ML-r2SCAN gives a (001)-oriented surface of ScTiSi (P4/nmm) a work function φ of 3.03 eV.
ML-r2SCAN+rVV10 predicts that the (112) surface of LaFeSb2 (P4/nmm) has a work function φ of 3.89 eV.
ML-r2SCAN+rVV10 with HSE06 band edges predicts that a Sn_Se center in SbTb3Se6 (P21/m) (in the growth that favours it most) (remark: further charges may be stable) has a defect formation energy at mid-gap of 2.62 eV.
ML-HSE06 predicts that melt-quenched amorphous (SrO)0.69(SiO2)0.27(TiO2)0.04 (remark: a learned potential made the glass) has an estimated band gap Eg including band-tail states of 4.67 eV.
ML-r2SCAN with HSE06 band edges gives Ca2N on Ge(111) (remark: this method failed a lab check) an electron Schottky barrier of 0.58 eV.
ML-r2SCAN predicts that YGa4N5 (R3m) has a formation energy per atom of -0.77 eV/atom.
ML-r2SCAN predicts that the (20-1) surface of Gd2GaMg3O3 (C2/m) has a work function φ of 3.02 eV.
ML-r2SCAN+rVV10 gives P-31m Ta2N(11-2-1) on F-43m CdS(111)A (remark: this method failed a lab check) an ideal work of separation (W_sep) of 2.22 J/m2.
ML-r2SCAN with HSE06 band edges gives a Rh_S center in MgBeS2 (P-4m2) (remark: further charges may be stable) a (1-/0) defect level above the top of the valence band of 2.63 eV.
ML-r2SCAN+rVV10 gives Pt(SO4)2 (P63/m) an isotopically pure average lattice thermal conductivity at 300 K (r2SCAN, BTE) of 4.7 W/m-K.
ML-r2SCAN+rVV10 predicts that amorphous Si81Al13Sr6 oxide (remark: a learned potential made the glass) has a Young's modulus of 69 GPa.
ML-HSE06 + spin-orbit coupling predicts that the GaAs/GaAs0.375P0.625 heterojunction, (110) orientation, at the in-plane lattice constant of InAs (remark: this method failed a lab check) has a conduction band step from GaAs to GaAs0.375P0.625 of 0.23 eV.
ML-r2SCAN predicts that LiZnIn4 (I4/mcm) has a ħω_p of 6.35 eV.
an ML model of a dielectric-dependent hybrid + spin-orbit coupling gives Ba0.5Pb0.5Zr0.25Ti0.75O3/KNbO3 on KNbO3(001) (remark: this method failed a lab check) a valence band step from KNbO3 to Ba0.5Pb0.5Zr0.25Ti0.75O3 of 0.57 eV.
ML-r2SCAN+rVV10 predicts that C16H11ClN2O4 (P-1) has a formation energy per atom of -0.17 eV/atom.
ML-r2SCAN predicts that SiNiSbP4 (Pmm2) has a bulk modulus B0 of 77 GPa.
ML-r2SCAN+rVV10 with HSE06 band edges gives 1L-PdSe2 on a Mg(0001) electrode (remark: this method failed a lab check) an electron Schottky barrier of 0.91 eV.
ML-r2SCAN gives Y2PdZn (Amm2) a formation energy per atom of -0.63 eV/atom.
ML-HSE06 predicts that AsXe2F9 (Cc) has an estimated Eg of 4.68 eV.
ML-r2SCAN predicts that Ca2TbRuO6 (P21/c) (at 300 K) has a lattice thermal conductivity without isotope scattering of 3.4 W/m-K.
ML-r2SCAN predicts that Ta2PtGa3 (R-3m) has a formation energy per atom of -0.43 eV/atom.
ML-HSE06 gives a (010)-oriented surface of CaLa2O6 (Fddd) (from the bulk band edges) an ionization potential (IP) of 5.44 eV.
ML-r2SCAN predicts that a (111)-oriented surface of La4Au2O9 (Pbcn) (from the bulk band edges) has an ionization potential (IP) of 5.47 eV.
ML-r2SCAN and HSE06 gives Sc4Ta2Ge2WO18 (C2/m) an ε(0) of 34.6.
ML-r2SCAN predicts that La2CoIr3As4 (P-4m2) has a ħω_p of 2.81 eV.
ML-HSE06 with spin-orbit coupling where it matters, over all directions predicts that CsNaC2 (Pbcm) has a conduction-band effective mass of 0.83 m₀.
ML-HSE06 on a learned potential's paths predicts that Zn migration by the vacancy mechanism in Zn2(TiO3)F2 (Pccn) (charge: 2, path: the easiest) has a migration energy barrier of 0.55 eV.
ML-r2SCAN predicts that CuSi (Pmmn) has an intrinsic resistivity at 300 K of 9.0 uOhm cm.
ML-r2SCAN predicts that Ge8Te7O (P-1) has an electronic part of the relative permittivity at the r²SCAN level of 19.5.
ML-r2SCAN gives the (01-1) surface of IrP3N9 (P-1) a work function φ of 6.31 eV.
ML-r2SCAN+rVV10 with HSE06 band edges gives Pd(111) on AlN(11−20) (wurtzite structure) an electron Schottky barrier of 3.43 eV.
an ML model of a dielectric-dependent hybrid + spin-orbit coupling gives β-Al0.75Ga1.25O3/β-Al1.25In0.5Ga0.25O3 on β-Ga2O3(−201) (remark: this method failed a lab check) a conduction band step from β-Al0.75Ga1.25O3 to β-Al1.25In0.5Ga0.25O3 of 0.05 eV.